Neural-network predictions for possibly hypothetical materials:

When CrSe2 (Im-3m) is calculated with ML-r2SCAN+rVV10, the incompressibility is 60 GPa. When Sc3Ru4Al (I4/mmm) is calculated with ML-r2SCAN meta-GGA, the incompressibility is 166 GPa.